Formula & Symmetry & Case & Method & Result \\
\hline
orthorhombic Cu2OF2 & Fddd, orthorhombic & at 300 K & ML-DFT-r2SCAN & cutoff frequency for 50% of the phonon heat transport 58.0 cm⁻¹ \\
monoclinic InBiS3 & P21/m, monoclinic & - & ML-DFT-HSE06 & predicted minimum direct band gap with spin-orbit coupling 1.67 eV \\